Estimates for ideal, clean interfaces

compound; theory; remark; result
Co(0001) on ZrO2(100) (polar orthorhombic hafnia structure); estimated r2SCAN+rVV10; this method failed a lab check: a work of adhesion's change between two substrates; separation work 1.48 J m⁻²
TiGa3(001) (I4/mmm)/LaAlO3(01-12) (R-3c) interface; estimated r2SCAN+rVV10; this method failed a lab check: work of separation; ideal work of separation (W_sep) 1.74 J m⁻²
Cu(110) (Fm-3m)/ZrGe(001) (Pnma) interface; estimated r2SCAN+rVV10; -; ideal work of separation (W_sep) 2.66 J m⁻²
ScAlN2(010) (Pmc21) [wurtzite (10-10)]/Sc2Te3(001) (Fddd) interface; estimated r2SCAN+rVV10; -; ideal work of separation (W_sep) 1.24 J m⁻²